amorphous 60.8Li2O·33.3SnO2·5.8Ga2O3 | ML-r2SCAN+rVV10 (remark: a learned potential made the glass) | density: 4.01 g/cm³
solid solution of phosphorus in nickel at a temperature of 500 K | ML-DFT-r2SCAN | free energy of segregation to grain boundaries: -1.06 eV